Machine-learning estimates, not calculations

* cubic Cu3Au(111) on a rhombohedral La2GeI2(0001) substrate: ML-estimated r2SCAN+rVV10 (remark: this method failed a lab check: work of separation) work of separation W_sep 0.43 J/m²
* tetragonal WSi2(001) on a cubic GaP(110) substrate: ML-estimated r2SCAN+rVV10 (remark: this method failed a lab check: work of separation) work of separation W_sep 1.84 J/m²
* K(110)/GeO2(0001) (quartz structure) stack: ML-estimated r2SCAN+rVV10 (remark: this method failed a lab check: a work of adhesion's change between two substrates) work of separation W_sep 0.87 J/m²
* Sr(001)/GeO2(100) (rutile structure) stack: ML-estimated r2SCAN+rVV10 (remark: this method failed a lab check: a work of adhesion's change between two substrates) work of separation W_sep 2.41 J/m²